crystal	symmetry	method	remark	result
CoSi$_3$/a-HfSiO$_4$ gate stack	-	ML-r²SCAN	a learned potential made the glass; this method failed a lab check	WF_eff 4.37 eV
Mg1 Pm4 S2	Cmcm	ML-r2SCAN+rVV10	-	bulk elastic modulus 63 GPa
Ca4 S5 Sn1(112)	I4/mmm	ML-r²SCAN	-	ionization potential 3.97 eV
Fe1 I1 Na2 O6(10-1)	P2$_1$/c	ML-r2SCAN+U	-	ionization potential 6.18 eV